ML-DFT-HSE06 predicts that orthorhombic Ag1 O5 P1 Ru1 (P2₁2₁2₁) has a predicted E_g of 1.86 eV.

ML-DFT-HSE06 gives monoclinic Cs₂CeAg₂Se₄ (cesium cerium silver selenide) (C2/m) a predicted E_g of 1.20 eV.

ML-DFT-HSE06 predicts that tetragonal Ge2 Hf9 O32 Sn5 (P4̄2m) has a predicted E_g of 5.27 eV.

ML-DFT-HSE06 predicts that CsYGeS3 (P21/m) has a predicted E_g of 1.72 eV.

ML-GW (G0W0 from r²SCAN) predicts that triclinic Hf5 Mo12 O47 Se1 Ti1 (P1) has a predicted E_g of 3.44 eV.

ML-DFT-HSE06 predicts that Tl5Te2Br (I4/mcm) has a predicted E_g of 0.44 eV.

ML-DD-r²SCANH with spin-orbit coupling gives orthorhombic Rb₂Ni₃S₄ (rubidium nickel sulfide) (Fmmm) a predicted E_g of 2.47 eV.

ML-DFT-HSE06 predicts that monoclinic Co1 Mg1 O6 Sr1 Y1 (Pc) has a predicted E_g of 1.68 eV.